Surrogate-model predictions for materials that may not exist

Calculations on Ga5Ir2Y [Immm] with ML-r²SCAN yield a highest plasma frequency of 5.38 eV.

Calculations on Ir6MnTi5 [P2/m] with ML-r²SCAN yield a highest plasma frequency of 3.54 eV.

Calculations on C2Sc2Y [P2] with ML-r²SCAN yield a highest plasma frequency of 1.52 eV.

With ML-r²SCAN, we obtain for Co7Sc4Ti2 [R-3m] a highest plasma frequency of 3.17 eV.

With ML-r²SCAN, we obtain for Ca2Ge2Rh [C2/m] a highest plasma frequency of 3.90 eV.

With ML-r2SCAN+rVV10, we obtain for Ba3Sr3Hf4N4 [R-3m] a highest plasma frequency of 2.45 eV.

Calculations on Ag3GaIn [P-1] with ML-r²SCAN yield a highest plasma frequency of 6.86 eV.

Calculations on Cu11N3 [Amm2] with ML-r²SCAN yield a highest plasma frequency of 3.03 eV.

Calculations on As2GeLa6S3 [C2/m] with ML-r2SCAN+rVV10 yield a highest plasma frequency of 3.64 eV.

With ML-r2SCAN+rVV10, we obtain for B3GeLa3Mg3Ni9 [P6/mmm] a highest plasma frequency of 3.91 eV.

With ML-r²SCAN, we obtain for AgHfInPd [I-4m2] a highest plasma frequency of 3.87 eV.

Calculations on Cr20Te3C10Se5S2 [P-3m1] with ML-r²SCAN yield a highest plasma frequency of 2.06 eV.

With ML-r2SCAN+rVV10, we obtain for Bi4CaSc3 [P2/c] a highest plasma frequency of 3.07 eV.

With ML-r²SCAN, we obtain for YTi2InN [P4/mmm] a highest plasma frequency of 2.58 eV.

With ML-r²SCAN, we obtain for Ag3Al2CuGa2 [P21212] a highest plasma frequency of 6.58 eV.

Calculations on Mg3Mo [P-3m1] with ML-r²SCAN yield a highest plasma frequency of 4.94 eV.

With ML-r²SCAN, we obtain for Ti36AlGa2Ru9 [P3m1] a highest plasma frequency of 1.70 eV.

Calculations on Al3In3Pd5Pt5 [R3m] with ML-r²SCAN yield a highest plasma frequency of 4.97 eV.

Calculations on PaS3Y [P3] with ML-r²SCAN yield a highest plasma frequency of 0.84 eV.

With ML-r²SCAN, we obtain for AlCu2Pt8 [C2/m] a highest plasma frequency of 3.42 eV.

Calculations on Al2Fe3LaZr2 [P3m1] with ML-r²SCAN yield a highest plasma frequency of 2.52 eV.

Calculations on V2SiAs [P3m1] with ML-r²SCAN yield a highest plasma frequency of 3.12 eV.

With ML-r²SCAN, we obtain for La4RuSn8 [Pmm2] a highest plasma frequency of 3.74 eV.

Calculations on TaRh3Zn2 [P4/mmm] with ML-r²SCAN yield a highest plasma frequency of 3.46 eV.

Calculations on In5RuY [P4/mmm] with ML-r²SCAN yield a highest plasma frequency of 4.62 eV.

Calculations on La3Ag2Au [P4/mmm] with ML-r²SCAN yield a highest plasma frequency of 4.89 eV.

With ML-r²SCAN, we obtain for Be2NZr6 [C2/m] a highest plasma frequency of 3.43 eV.

With ML-r²SCAN, we obtain for Sc5Zn8Sb2Pd6Pt [I4/mcm] a highest plasma frequency of 3.60 eV.

With ML-r²SCAN, we obtain for HfTa4VSn6 [C2/m] a highest plasma frequency of 2.84 eV.

Calculations on GaNi2Pd5 [P-6m2] with ML-r²SCAN yield a highest plasma frequency of 4.36 eV.

Calculations on Cr2PtRu6 [Fmmm] with ML-r²SCAN yield a highest plasma frequency of 5.36 eV.

With ML-r²SCAN, we obtain for Mg2Ir2Sn [Immm] a highest plasma frequency of 6.08 eV.